Q: What does ML-r²SCAN+rVV10 give for amorphous Sn0.46Ga0.45In0.09O1.73 (remark: a learned potential made the glass)?
A: The energy of formation ΔE_f is -1.8 eV per atom.

Task: estimate the ML-r²SCAN result for ZrGaSi3Ni8 (No. 11).
Answer: heat of formation -0.5 eV per atom

Task: estimate the ML-r²SCAN+D4, without spin-orbit coupling, averaged at 300 K, over all directions result for Na5Li3Re3Te3S6 (P1).
Answer: ⟨m_h*⟩ 3 m_0

Q: What does ML-r²SCAN with HSE06's shift give for amorphous Si21Ge13Te59Se7 (remark: a learned potential made the glass; this method failed a lab check)?
A: The estimated E_Tauc is 0.9 eV.

Q: What does ML-r²SCAN with hybrid band edges give for amorphous Sc0.7Ca0.3O1.35 on GaN (remark: a learned potential made the glass; this method failed a lab check)?
A: The conduction-band edge of the insulator above that of the semiconductor is 1.7 eV.

Task: estimate the ML-r²SCAN result for a (10-1)-oriented surface of ZnHf5B12C (No. 6).
Answer: γ_surf 2.3 J/m²

Task: estimate the ML-r²SCAN with HSE06 band edges result for a NiSi/SiGe(001) Schottky junction (remark: this method failed a lab check).
Answer: n-type Schottky barrier height 0.7 eV

Q: What does ML-r²SCAN give for Ga5Ru4Ti (No. 164)?
A: The estimated E_gap is 0.0 eV.

Q: What does ML-HSE06 + SOC give for an InxAl1−xN (x = 0.25)/AlxGa1−xN (x = 0.375) heterostructure grown on GaN(0001) (remark: this method failed a lab check)?
A: The valence-band edge of the first layer above that of the second layer is 0.1 eV.

Task: estimate the ML-r²SCAN+rVV10 result for I-4 BPO4(100) on P63mc CdSe(10-10) (remark: this method failed a lab check).
Answer: interface separation energy 0.2 J/m²

Task: estimate the ML model of the study of a defect (r²SCAN+rVV10, against HSE06's band edges) result for interstitial F in SnS (Cmcm) (remark: further charges may be stable).
Answer: defect formation energy at mid-gap under the most favorable growth conditions 1.1 eV

Q: What does ML-r²SCAN with HSE06 band edges give for interstitial Al in AlN (F-43m) (in the growth that favours it most) (remark: further charges may be stable)?
A: The formation energy ΔE_f with the Fermi level at the center of the bandgap is 3.8 eV.

Task: estimate the ML-r²SCAN result for a (010)-oriented surface of AlCd3PSe3 (No. 26).
Answer: valence band maximum below the vacuum level 5.8 eV

Q: What does ML-r²SCAN give for BiAu2Sr5 (No. 140)?
A: The intraband plasma frequency is 1.9 eV.

Q: What does ML-r²SCAN with hybrid band edges give for amorphous Zn0.9In0.1O1.05 on 4H-SiC (remark: a learned potential made the glass; this method failed a lab check)?
A: The conduction-band edge of the insulator above that of the semiconductor is -1.8 eV.

Q: What does ML-r²SCAN give for Ni2MgGe2 (No. 63)?
A: The heat of formation is -0.2 eV per atom.